Estimated by a model fitted to DFT

{"formula": "anatase TiO2", "sg": "I41/amd", "case": "Be on Ti's site next to La on Ti's site", "xc": "surrogate HSE06", "association energy (Fermi level in the middle of the gap, positive if bound) [eV]": 0.3}
{"formula": "fluorite cerium dioxide", "case": "Ce antisite on the O site complexed with a K interstitial defect", "xc": "surrogate HSE06", "association energy (neutral defects, positive if bound) [eV]": 0.21}
{"formula": "gallium(III) nitride", "case": "Sn on the Ga site complexed with a vanadium interstitial defect", "xc": "ML-HSE06", "remark": "shallow levels aren't counted", "(+/0) thermodynamic transition level above the valence band edge [eV]": 3.01}
{"formula": "baddeleyite-type hafnia", "case": "Nb on the Hf site complexed with Ta on the Hf site", "xc": "ML-HSE06", "association energy (neutral defects, positive if bound) [eV]": 0.37}
{"formula": "antiferrodistortive STO", "case": "P on the Ti site complexed with a Sr self-interstitial", "xc": "surrogate HSE06", "association energy (P_{Ti} (q = +1) + Srᵢ (q = +2) ⇌ (P_{Ti}-Srᵢ) (q = +3), positive if bound) [eV]": 0.22}
{"formula": "rutile germania", "case": "W on the Ge site complexed with a F interstitial defect", "xc": "estimated HSE06", "association energy (W_{Ge} (q = +2) + Fᵢ (q = 0) ⇌ (W_{Ge}-Fᵢ) (q = +2), positive if bound) [eV]": 0.2}
{"formula": "cassiterite (stannic oxide)", "case": "Ta on the Sn site complexed with Y on the Sn site", "xc": "ML-HSE06", "association energy (neutral defects, positive if bound) [eV]": 2.88}
{"formula": "cubic zinc sulphide", "case": "N on the S site complexed with Te on the S site", "xc": "surrogate HSE06", "association energy (N_{S} (q = 0) + Te_{S} (q = +1) ⇌ (N_{S}-Te_{S}) (q = +1), positive if bound) [eV]": 1.26}
{"formula": "h-BN", "sg": "P63/mmc", "case": "Mg on B's site next to Na on B's site", "xc": "estimated HSE06", "association energy (neutral defects, positive if bound) [eV]": 2.26}
{"formula": "alpha-aluminum oxide", "case": "Zn on the Al site complexed with a Mn interstitial defect", "xc": "ML-predicted HSE06", "association energy (neutral defects, positive if bound) [eV]": 5.2}
{"formula": "α-quartz SiO2", "sg": "P3221", "case": "interstitial Cu next to interstitial F", "xc": "estimated HSE06", "association energy (Cuᵢ (q = -1) + Fᵢ (q = -1) ⇌ (Cuᵢ-Fᵢ) (q = -2), positive if bound) [eV]": -0.33}
{"formula": "zinc(II) oxide", "case": "Ta on the Zn site complexed with a Fe interstitial defect", "xc": "estimated HSE06", "remark": "shallow levels aren't counted", "(2+/+) thermodynamic transition level above the valence band edge [eV]": 2.12}
{"formula": "gallium(III) arsenide", "case": "Cl on the As site complexed with Si on the Ga site", "xc": "ML-HSE06", "remark": "shallow levels aren't counted", "(3+/+) thermodynamic transition level above the valence band edge [eV]": 0.43}
{"formula": "zinc-blende ZnSe", "sg": "F-43m", "case": "K on Zn's site next to interstitial Li", "xc": "ML-estimated HSE06", "association energy (K_{Zn} (q = -1) + Liᵢ (q = +1) ⇌ (K_{Zn}-Liᵢ) (q = 0), positive if bound) [eV]": 0.61}
{"formula": "C", "sg": "Fd-3m", "case": "Cu on C's site next to O on C's site", "xc": "surrogate HSE06", "association energy (neutral defects, positive if bound) [eV]": 5.22}
{"formula": "gallium antimonide", "case": "Mo hopping between interstitial positions, +2 charge state", "xc": "ML-HSE06", "migration barrier [eV]": 1.18}
{"formula": "4H-silicon carbide", "sg": "P6₃mc, #186", "case": "F interstitial defect complexed with a Li interstitial defect", "xc": "estimated HSE06", "association energy (neutral defects, positive if bound) [eV]": 4.23}
{"formula": "HZO", "sg": "Pc, #7", "case": "vacant Zr site complexed with a Co interstitial defect, an ordered alloy", "xc": "surrogate HSE06", "remark": "shallow levels aren't counted", "(0/-) thermodynamic transition level above the valence band edge [eV]": 1.85}
{"formula": "aluminum nitride", "case": "Mg on the Al site complexed with W on the Al site", "xc": "ML-estimated HSE06", "remark": "shallow levels aren't counted", "(-/2-) thermodynamic transition level above the valence band edge [eV]": 5.41}
{"formula": "sinoite (disilicon dinitride oxide)", "case": "vacant N site complexed with a Be interstitial defect", "xc": "ML-predicted HSE06", "remark": "shallow levels aren't counted", "(+/0) thermodynamic transition level above the valence band edge [eV]": 4.9}
{"formula": "InGaZnO4", "sg": "P2/m", "case": "vacancy of Zn next to interstitial Be, an ordered alloy", "xc": "estimated HSE06", "association energy (Va_{Zn} (q = -2) + Beᵢ (q = +2) ⇌ (Va_{Zn}-Beᵢ) (q = 0), positive if bound) [eV]": 3.43}
{"formula": "C-type yttria", "case": "P on the O site complexed with Zn on the Y site", "xc": "ML-estimated HSE06", "association energy (P_{O} (q = +5) + Zn_{Y} (q = +1) ⇌ (P_{O}-Zn_{Y}) (q = +6), positive if bound) [eV]": 4.04}
{"formula": "bixbyite In2O3", "sg": "Ia-3", "case": "Mn on In's site next to W on In's site", "xc": "ML-HSE06", "remark": "shallow levels aren't counted", "(4+/3+) thermodynamic transition level above the valence band edge [eV]": 0.46}
{"formula": "silicon", "case": "C substitutional complexed with a Co interstitial defect", "xc": "ML-estimated HSE06", "association energy (Fermi level at the conduction band minimum, positive if bound) [eV]": 0.08}
{"formula": "β-gallium(III) oxide", "case": "I hopping between interstitial positions, +3 charge state", "xc": "ML-estimated r²SCAN", "migration barrier [eV]": 1.05}
{"formula": "HfSiO4", "sg": "I41/amd", "case": "Be on Si's site next to interstitial C", "xc": "surrogate HSE06", "remark": "shallow levels aren't counted", "(3+/2+) thermodynamic transition level above the valence band edge [eV]": 0.39}
{"formula": "baddeleyite (zirconium dioxide)", "case": "Cl interstitial defect complexed with a H interstitial defect", "xc": "estimated HSE06", "remark": "shallow levels aren't counted", "(0/2-) thermodynamic transition level above the valence band edge [eV]": 4.33}
{"formula": "2H-tungsten disulphide", "sg": "P6₃/mmc, #194", "case": "N on the S site complexed with a Ni interstitial defect", "xc": "estimated HSE06", "association energy (N_{S} (q = -1) + Niᵢ (q = 0) ⇌ (N_{S}-Niᵢ) (q = -1), positive if bound) [eV]": 0.4}
{"formula": "wurtzite BeO", "sg": "P63mc", "case": "Fe on Be's site next to Zn on Be's site", "xc": "ML-predicted HSE06", "association energy (Fe_{Be} (q = -1) + Zn_{Be} (q = 0) ⇌ (Fe_{Be}-Zn_{Be}) (q = -1), positive if bound) [eV]": 0.36}
{"formula": "tetragonal stannous oxide", "case": "diffusion of the C_{O}-Va_{O} complex, +2 charge state", "xc": "ML-r²SCAN", "migration barrier [eV]": 1.37}
{"formula": "germanium", "case": "Mn substitutional complexed with a Sn substitutional", "xc": "surrogate HSE06", "association energy (neutral defects, positive if bound) [eV]": 0.12}
{"formula": "bulk 2H-tungsten diselenide", "case": "La hopping between interstitial positions, +3 charge state", "xc": "ML-estimated r²SCAN", "migration barrier [eV]": 1.56}